All values below are estimates from a machine-learned model of what the named method would give, not calculations or measurements. Some random noise has been added.

Density functional theory with ML-predicted HSE06 puts the pair stabilization energy (energy saved by combining two neutral defects into a neutral complex) for the Pd_i defect with the Ti interstitial as its nearest neighbour in bulk 2H-WS2 at about 1.9 eV.
At the ML-predicted r2SCAN+rVV10 level, the relaxed separation work for the Ag(001)/ZrO2(100) (polar orthorhombic hafnia structure) boundary decorated with S at 1.08 monolayer coverage (remark: this method failed a lab check: a work of adhesion's change between two substrates) is about 0.28 J/m2.
In the case of an overlayer of Cu(001) on Mo2N(001) (anti-anatase structure) with B at 14.4 atoms per nm² at the buried interface (remark: this method has passed no lab check, and failed one on pairs that react), the work of separation from ML-predicted r2SCAN+rVV10 is 3.78 J/m².
ML-predicted HSE06 puts the pairwise binding energy for the nearest-neighbour pair of a single Ni interstitial and Pd at an interstitial site in bulk 2H-WS2 (remark: all defects neutral) at 0.7 eV.
The ML-predicted HSE06 data give the defect-pair binding energy (all species neutral, positive for attraction) for bulk hexagonal BN with Zn at a site normally held by B sitting right next to interstitial Ag as 5.31 eV.
Within the ML-predicted r2SCAN+rVV10 approximation, the relaxed adhesion energy (work per area to split the interface, minimized over which surface keeps the impurity) for TiO2-ended SrTiO3(001) (cubic perovskite structure) covered first with 13.2 atoms of B per square nanometre and then with Co(0001) (remark: this method failed a lab check: a work of adhesion's change between two substrates) takes the value about 2.21 J/m².
